# Predictions of a model fitted to DFT for possibly hypothetical materials (not calculations)

Task: estimate the ML-r²SCAN+rVV10 with HSE06 band edges result for MgF<sub>2</sub> (100) on MgB<sub>9</sub>N (0001).
Answer: conduction band discontinuity ΔE<sub>c</sub> (positive if higher in MgF<sub>2</sub>) 1.61 eV

Q: What does ML-r²SCAN+rVV10 with HSE06 band edges give for P63mc ZnO(0001)A on F-43m AlSb(110)?
A: The conduction band discontinuity ΔE<sub>c</sub> (positive if higher in ZnO) is -1.08 eV.

Q: What does ML-r²SCAN+rVV10 with HSE06 band edges give for KBr (110) on SnO<sub>2</sub> (110)?
A: The conduction band discontinuity ΔE<sub>c</sub> (positive if higher in KBr) is 3.17 eV.

Task: estimate the ML-r²SCAN+rVV10 with HSE06 band edges result for monoclinic BiVO<sub>4</sub> (010) on BaSe (100).
Answer: conduction band discontinuity ΔE<sub>c</sub> (positive if higher in BiVO<sub>4</sub>) -1.36 eV

Q: What does ML-r²SCAN+rVV10 with HSE06 band edges give for R3m InSe(0001) on I4/mmm Sr4As2O(001)?
A: The conduction band discontinuity ΔE<sub>c</sub> (positive if higher in InSe) is -1.66 eV.

Q: What does ML-r²SCAN+rVV10 with HSE06 band edges give for La<sub>2</sub>Si<sub>2</sub>O<sub>7</sub> (011) on rhombohedral GeTe (11-20)?
A: The conduction band discontinuity ΔE<sub>c</sub> (positive if higher in La<sub>2</sub>Si<sub>2</sub>O<sub>7</sub>) is 3.43 eV.

Q: What does ML-r²SCAN+rVV10 with HSE06 band edges give for WS<sub>2</sub> (0001) on AgInSe<sub>2</sub> (101)?
A: The conduction band discontinuity ΔE<sub>c</sub> (positive if higher in WS<sub>2</sub>) is 0.99 eV.

Task: estimate the ML-r²SCAN+rVV10 with HSE06 band edges result for SrMg<sub>2</sub>As<sub>2</sub> (0001) on CaS (100).
Answer: conduction band discontinuity ΔE<sub>c</sub> (positive if higher in SrMg<sub>2</sub>As<sub>2</sub>) 0.16 eV

Task: estimate the ML-r²SCAN+rVV10 with HSE06 band edges result for AlAs (111)A on Sb<sub>2</sub>Te<sub>3</sub> (0001).
Answer: conduction band discontinuity ΔE<sub>c</sub> (positive if higher in AlAs) 1.70 eV

Q: What does ML-r²SCAN+rVV10 with HSE06 band edges give for Ba<sub>2</sub>SnO<sub>4</sub> (001) on Ba<sub>2</sub>TiO<sub>4</sub> (001)?
A: The conduction band discontinuity ΔE<sub>c</sub> (positive if higher in Ba<sub>2</sub>SnO<sub>4</sub>) is -0.86 eV.

Q: What does ML-r²SCAN+rVV10 with HSE06 band edges give for FeP<sub>2</sub> (101) on SnF<sub>4</sub> (001)?
A: The conduction band discontinuity ΔE<sub>c</sub> (positive if higher in FeP<sub>2</sub>) is 0.57 eV.

Task: estimate the ML-r²SCAN+rVV10 with HSE06 band edges result for Pm-3m CsPbCl3(100) on F-43m CdSe(110).
Answer: conduction band discontinuity ΔE<sub>c</sub> (positive if higher in CsPbCl<sub>3</sub>) 0.55 eV

Task: estimate the ML-r²SCAN+rVV10 with HSE06 band edges result for cubic CdSe (110) on TiO<sub>2</sub> (101) (P4<sub>2</sub>/mnm), lattice match 4.
Answer: conduction band discontinuity ΔE<sub>c</sub> (positive if higher in CdSe) -0.44 eV

Q: What does ML-r²SCAN+rVV10 with HSE06 band edges give for SrHCl (001) on MoSe<sub>2</sub> (0001)?
A: The conduction band discontinuity ΔE<sub>c</sub> (positive if higher in SrHCl) is 2.09 eV.

Task: estimate the ML-r²SCAN+rVV10 with HSE06 band edges result for Fdd2 TiP2S6(100) on Fd-3m Ca2Ta2O7(110).
Answer: conduction band discontinuity ΔE<sub>c</sub> (positive if higher in TiP<sub>2</sub>S<sub>6</sub>) -1.45 eV

Task: estimate the ML-r²SCAN+rVV10 with HSE06 band edges result for cubic C (100) on BaCO<sub>3</sub> (101).
Answer: conduction band discontinuity ΔE<sub>c</sub> (positive if higher in C) 0.45 eV

Task: estimate the ML-r²SCAN+rVV10 with HSE06 band edges result for ZnSnF<sub>6</sub> (01-12) on Ge (111).
Answer: conduction band discontinuity ΔE<sub>c</sub> (positive if higher in ZnSnF<sub>6</sub>) -0.01 eV

Task: estimate the ML-r²SCAN+rVV10 with HSE06 band edges result for Si<sub>3</sub>Ge (112) [diamond structure (110)] on rhombohedral LaAlO<sub>3</sub> (11-20), lattice match 2.
Answer: conduction band discontinuity ΔE<sub>c</sub> (positive if higher in Si<sub>3</sub>Ge) -0.21 eV

Task: estimate the ML-r²SCAN+rVV10 with HSE06 band edges result for KCl (100) on AlP (111)A, lattice match 2.
Answer: conduction band discontinuity ΔE<sub>c</sub> (positive if higher in KCl) 0.86 eV

Q: What does ML-r²SCAN+rVV10 with HSE06 band edges give for NaBr (110) on CaF<sub>2</sub> (110)?
A: The conduction band discontinuity ΔE<sub>c</sub> (positive if higher in NaBr) is -1.12 eV.

Q: What does ML-r²SCAN+rVV10 with HSE06 band edges give for I-42d MgGeAs2(001) on F-43m ZnTe(110), fit 2?
A: The conduction band discontinuity ΔE<sub>c</sub> (positive if higher in MgGeAs<sub>2</sub>) is -0.46 eV.

Q: What does ML-r²SCAN+rVV10 with HSE06 band edges give for NaHF<sub>2</sub> (01-12) on YF<sub>3</sub> (101)?
A: The conduction band discontinuity ΔE<sub>c</sub> (positive if higher in NaHF<sub>2</sub>) is -0.78 eV.

Task: estimate the ML-r²SCAN+rVV10 with HSE06 band edges result for Pna21 LiB3O5(100) on I-42d CuInSe2(101).
Answer: conduction band discontinuity ΔE<sub>c</sub> (positive if higher in LiB<sub>3</sub>O<sub>5</sub>) 3.60 eV

Q: What does ML-r²SCAN+rVV10 with HSE06 band edges give for Fm-3m NaCl(100) on I4/mcm Ba3SiO5(112)?
A: The conduction band discontinuity ΔE<sub>c</sub> (positive if higher in NaCl) is -0.94 eV.

Q: What does ML-r²SCAN+rVV10 with HSE06 band edges give for R-3 BaSnF6(11-20) on P63/mmc WSe2(0001)?
A: The conduction band discontinuity ΔE<sub>c</sub> (positive if higher in BaSnF<sub>6</sub>) is 0.47 eV.

Task: estimate the ML-r²SCAN+rVV10 with HSE06 band edges result for InSe (0001) (P6<sub>3</sub>/mmc) on CdZnTe<sub>2</sub> (001) [zincblende (100)], lattice match 2.
Answer: conduction band discontinuity ΔE<sub>c</sub> (positive if higher in InSe) -1.41 eV

Task: estimate the ML-r²SCAN+rVV10 with HSE06 band edges result for ZnSe (110) on Rb<sub>2</sub>S (110).
Answer: conduction band discontinuity ΔE<sub>c</sub> (positive if higher in ZnSe) -0.17 eV

Task: estimate the ML-r²SCAN+rVV10 with HSE06 band edges result for ThOS (001) on Ba<sub>2</sub>In<sub>2</sub>O<sub>5</sub> (100).
Answer: conduction band discontinuity ΔE<sub>c</sub> (positive if higher in ThOS) -0.81 eV

Task: estimate the ML-r²SCAN+rVV10 with HSE06 band edges result for GeSb<sub>2</sub>Te<sub>4</sub> (0001) on TeO<sub>2</sub> (100).
Answer: conduction band discontinuity ΔE<sub>c</sub> (positive if higher in GeSb<sub>2</sub>Te<sub>4</sub>) -2.14 eV

Task: estimate the ML-r²SCAN+rVV10 with HSE06 band edges result for AlN (10-10) on K<sub>2</sub>SnCl<sub>6</sub> (110).
Answer: conduction band discontinuity ΔE<sub>c</sub> (positive if higher in AlN) 3.72 eV

Q: What does ML-r²SCAN+rVV10 with HSE06 band edges give for Rb<sub>2</sub>O (111) on AlGaAs<sub>2</sub> (001) [zincblende (100)]?
A: The conduction band discontinuity ΔE<sub>c</sub> (positive if higher in Rb<sub>2</sub>O) is 0.89 eV.

Q: What does ML-r²SCAN+rVV10 with HSE06 band edges give for AlP (100) on polar orthorhombic ZrO<sub>2</sub> (100)?
A: The conduction band discontinuity ΔE<sub>c</sub> (positive if higher in AlP) is -0.16 eV.